Machine-learning estimates, not calculations

Fm-3m HgPo(100) on P-3m1 Ag2BaS2(0001) was studied in ML-r²SCAN+rVV10 (remark: this method failed a lab check: work of separation), where its W$_{sep}$ equals 0.75 J m⁻². Ir(001) on Ti-ended Ti3SiC2(0001) (312 MAX structure) was studied in ML-r²SCAN+rVV10 (remark: this method has passed no lab check, and failed one on pairs that react), where its W$_{sep}$ equals 6.81 J m⁻². the cubic Na$_{3}$OCl (110)/rhombohedral RbNdSe$_{2}$ (10$\bar{1}$4) interface was studied in ML-r²SCAN+rVV10, where its W$_{sep}$ equals 0.72 J m⁻². Within ML-r²SCAN+rVV10, the tetragonal ThOSe (001)/hexagonal MoSe$_{2}$ (0001) interface is found to have a W$_{sep}$ of 0.28 J m⁻². Ag(001) on BN(110) (zinc blende structure) was studied in ML-r²SCAN+rVV10 (remark: this method failed its lab check), where its W$_{sep}$ equals 0.97 J m⁻². R-3m PtCoO2(0001) on Cmcm NiB(110) was studied in ML-r²SCAN+rVV10, where its W$_{sep}$ equals 4.76 J m⁻². Within ML-r²SCAN+rVV10, the hexagonal MoTe$_{2}$ (0001)/rhombohedral CsGeI$_{3}$ (11$\bar{2}$0) interface is found to have a W$_{sep}$ of 0.16 J m⁻². Within ML-r²SCAN+rVV10, the hexagonal Dy (10$\bar{1}$1)/hexagonal MgB$_{2}$ (10$\bar{1}$0) interface is found to have a W$_{sep}$ of 4.34 J m⁻². the cubic SrSe (100)/SnSe (010) [Cmcm] interface was studied in ML-r²SCAN+rVV10, where its W$_{sep}$ equals 0.55 J m⁻². Within ML-r²SCAN+rVV10, P63/mmc VP(10-10) on Pnma PbCl2(100) (remark: this method failed a lab check: work of separation) is found to have a W$_{sep}$ of 0.77 J m⁻². the cubic NdZn (100)/cubic ThP (100) interface was studied in ML-r²SCAN+rVV10, where its W$_{sep}$ equals 1.8 J m⁻². R-3m SmSI(0001) on P-3m1 Pd3P2S8(0001) was studied in ML-r²SCAN+rVV10, where its W$_{sep}$ equals 0.08 J m⁻². the trigonal CaMg$_{2}$Sb$_{2}$ (0001)/tetragonal TlInSe$_{2}$ (100) interface was studied in ML-r²SCAN+rVV10, where its W$_{sep}$ equals 0.4 J m⁻². Within ML-r²SCAN+rVV10, Fm-3m LaTe(100) on Pm-3m HfRu(100) is found to have a W$_{sep}$ of 2.88 J m⁻². the cubic Ag (100)/tetragonal Mo$_{2}$B (211) interface was studied in ML-r²SCAN+rVV10, where its W$_{sep}$ equals 2.57 J m⁻². the rhombohedral B$_{6}$As (10$\bar{1}$1)/trigonal ZrS$_{2}$ (0001) interface was studied in ML-r²SCAN+rVV10, where its W$_{sep}$ equals 1.08 J m⁻². Within ML-r²SCAN+rVV10, Pm-3m SrHg(111) on P4/mmm MnPt(101) is found to have a W$_{sep}$ of 2.13 J m⁻². Within ML-r²SCAN+rVV10, the hexagonal TiSe (10$\bar{1}$0)/hexagonal Re (10$\bar{1}$0) interface is found to have a W$_{sep}$ of 3.12 J m⁻². Within ML-r²SCAN+rVV10, the cubic ZrRu (110)/rhombohedral RbSmSe$_{2}$ (10$\bar{1}$4) interface (remark: this method failed a lab check: work of separation) is found to have a W$_{sep}$ of 1.5 J m⁻². Ti (0001) bonded to Fe2P-type Pd$_{2}$Si (0001) was studied in ML-r²SCAN+rVV10 (remark: this method has passed no lab check, and failed one on pairs that react), where its W$_{sep}$ equals 4.02 J m⁻². the orthorhombic SrSn (111)/cubic BaNbO$_{3}$ (100) interface was studied in ML-r²SCAN+rVV10, where its W$_{sep}$ equals 1.27 J m⁻². Within ML-r²SCAN+rVV10, the tetragonal FePt (100)/hexagonal Ti$_{2}$AlC (0001) interface is found to have a W$_{sep}$ of 4.76 J m⁻². Ta (110) bonded to MgB-terminated aluminium diboride-type MgB$_{2}$ (10$\bar{1}$4) was studied in ML-r²SCAN+rVV10 (remark: this method has passed no lab check, and failed one on pairs that react), where its W$_{sep}$ equals 3.4 J m⁻². Within ML-r²SCAN+rVV10, the cubic ThP (100)/cubic PrMg (100) interface is found to have a W$_{sep}$ of 1.48 J m⁻².